{"formula": "Ba3Si2Al6O16", "sg": "P-1", "xc": "ML-r2SCAN", "electronic contribution to the dielectric constant from r2SCAN": 2.72}
{"formula": "Ca2MgGaN3", "sg": "F-43m", "xc": "ML-r2SCAN", "high-frequency dielectric constant ε_∞": 5.62}
{"formula": "Bi6O12S", "sg": "R-3", "xc": "ML-HSE06", "high-frequency dielectric constant ε_∞": 5.10}
{"formula": "C28H32O4S2", "sg": "P-1", "xc": "ML-r2SCAN", "high-frequency dielectric constant ε_∞": 2.84}